{"compound": "MgGeAsP", "space_group": "Cc, no. 9", "method": "ML-r²SCAN+rVV10", "predicted bandgap [eV]": 1.5}
{"compound": "GdOBr", "space_group": "P4/nmm", "method": "ML-r²SCAN+rVV10 and HSE06", "static dielectric constant": 13}